Output of a DFT surrogate for known or invented materials:

Formula, Symmetry, Theory, Result
triclinic Fe₄Mn₃P₆O₂₄, P1̄, ML-r2SCAN+U, volume magnetization μ0M 0.005 T
tetragonal Ac₂ONCl, I4̄m2, ML-r2SCAN with spin–orbit coupling, Eg (r2SCAN+SOC) 1.48 eV
cubic MoMg₅O₆, F4̄3m, ML-r2SCAN+U, max. atomic moment 1.93 μB
tetragonal Ni₂In₃Ti₆Mg, P4/mmm, ML-r²SCAN, spin polarization of the current 1 %
orthorhombic NiWSe₃, Cmcm, ML-r²SCAN, DOS(EF) 0.249 per eV per atom
orthorhombic Co₃GaO₉, P2₁2₁2₁, ML-r²SCAN, valence-band separation Ev1 − Ev2 within the VBM spin channel 0.004 eV
monoclinic Ga₂Ba₂GeO₇, P2₁, ML-r²SCAN, highest infrared-active longitudinal optical mode frequency 833 cm^-1
tetragonal Mo₂Ta₈ZrHf, P4₂nm, ML-r²SCAN, unscreened free-carrier plasma energy ħω_p 5.72 eV